Neither calculated nor measured, every value below is a machine-learned model's estimate of what the named method would find. Some random noise has been added.

If ML-estimated r2SCAN is used for a single Ag interstitial at the plane of contact between Er5Si3 and Ge(111) (remark: an idealized interface), the resulting segregation energy (minimum dopant energy over interface sites minus its energy within the semiconductor) is -2.2 eV.
Applied to the P-on-Si substitution at the buried interface of TiAl2-covered Si(110) (remark: an idealized interface), ML-estimated r2SCAN gives the segregation energy (minimum dopant energy over interface sites minus its energy within the semiconductor) as -1.4 eV.
Going by ML-estimated r2SCAN, the segregation energy for an interstitial Ta atom in the interfacial region of CaGe/Ge(001) (remark: an idealized interface) should be -1.4 eV.
For reference, the ML-estimated r2SCAN energy of segregation (dopant at the optimal interface site minus dopant in the semiconductor) for Sc at an interstitial site at the Ge(111) face beneath a layer of Pt (remark: an idealized interface) is -3.3 eV.
As for an extra Mo atom between lattice sites at the interface between V3Pd and Si(110) (remark: an idealized interface), the interface segregation energy (lowest-energy interface site minus semiconductor bulk site) with ML-estimated r2SCAN comes out at -2.7 eV.
Modelling one In atom in place of a host Si atom at an interface site in the Mo8P5 (relaxed from COD 1527600)/Si(111) stack (remark: an idealized interface) with ML-estimated r2SCAN, one finds that the solute segregation energy (energy with the dopant at its preferred interface site less that with it in the semiconductor) is about -1.6 eV.
Result for one H atom in an interstitial position at an interface site in the Sr/Si(001) stack (remark: an idealized interface), ML-estimated r2SCAN level, segregation energy (negative when the best interface site is more stable than a site inside the semiconductor): -1.64 eV.
